# Output of a DFT surrogate for real and hypothetical materials (not simulated directly)

Formula & Space group & Functional & Result \\
\hline
SrMg2Hg3F12 & P21 & ML-r²SCAN and r²SCAN+rVV10 & ion-clamped dielectric constant 2.7 \\
monoclinic FrTlZnCl$_{4}$ & P2$_{1}$/m, monoclinic & ML-r²SCAN+rVV10 & electron effective mass 0.8 mₑ \\